Neural-network predictions (not calculations):

According to ML-r²SCAN, Ca3NpBiTe3 (P4/mmm) has a G-modulus of 27.5 GPa. At the ML-r²SCAN level, La2Hf3Te2(001) (I4/mmm) shows a specific surface energy of 0.38 J/m². At the ML-HSE06 + spin-orbit coupling level, ZnSe/Al0.0625Ga0.9375As0.0625Sb0.9375 on InP(001) (remark: this method failed a lab check) shows a conduction band discontinuity ΔEc (positive if higher in the second layer) of 0.32 eV. At the ML-r2SCAN+rVV10 level, P4/mmm FePt(100) on Pnma LaYO3(100) (remark: this method failed a lab check) shows a work of separation (WoS) of 1.96 J/m². According to ML-r²SCAN, Mg3Ga4O9 (P-1) has a CBM effective mass of 0.32 mₑ. According to ML-HSE, Si incorporated on the Ga sublattice (SiGa) in zinc selenogallate (I-4) (remark: further charges may be stable) has a donor level (+/0) above Ev of 2.40 eV. According to ML-r²SCAN, NiP/N-terminated diamond (001) has an interface energy of 3.51 J/m². According to ML-r²SCAN, AgLuS2O8 (P4/ncc) has a predicted energy gap of 4.16 eV. According to ML-r²SCAN, W2Au3P5(10-14) (R-3m) has a work function φ of 5.09 eV. At the ML-GGA-PBEsol level, TiCrFeB2 (Cmcm) shows a G-modulus of 172 GPa. At the ML-r2SCAN+rVV10 level, Rb2PdS2 (Immm) shows a hole eff. mass of 1.55 mₑ. At the ML-r²SCAN level, MnGa2FeRh (Pmm2) shows a Drude plasma energy ħΩ_p of 3.64 eV. According to ML-HSE, DyTiO3Cl (C2/m) (remark: 4f levels left out) has a predicted energy gap of 4.99 eV. At the ML-r2SCAN+U level, the (101) surface of Sr2CoO2Cl2 (I4/mmm) (from the bulk band edges) shows a VBM depth below vacuum of 4.88 eV. According to ML-r²SCAN, Sc4Ni3Pd (R-3m) has a bulk modulus B of 117 GPa. According to ML-r²SCAN, the interchange of one As atom and one Hg atom in HgAs2O6 (C2/m) (charge: 0) has a swap energy ΔE_swap for two nearby atoms of 4.61 eV. According to ML-r²SCAN, Rb3BaGa5As2Se12 (P1) has a ΔHf of -0.95 eV/atom. At the ML-r²SCAN level, the (100) surface of LiSmNbBO6 (Cmce) (remark: 4f levels left out) shows a VBM depth below vacuum of 6.80 eV. At the ML-r²SCAN level, HfB2/Si (001), with segregated In shows an interface energy of 2.13 J/m². At the ML-r2SCAN+rVV10 level, amorphous Zn72W20In8 oxide (remark: a learned potential made the glass) shows a Young's modulus of elasticity of 74 GPa. At the ML-r²SCAN level, CaNi6Al4 (Pmma) shows a room-temperature resistivity of 18.3 μΩ cm. According to ML-r2SCAN+U, Na5CrS4 (P2/m) has a hole eff. mass of 3.9 mₑ. According to ML-r²SCAN, amorphous Si91Al9 oxynitride with 7% N (remark: a learned potential made the glass) has an energy of formation (E_form) of -2.76 eV/atom. At the ML-r2SCAN+rVV10 level, TiS2/monolayer PbI2 shows an unrelaxed separation energy per unit area of 0.20 J/m².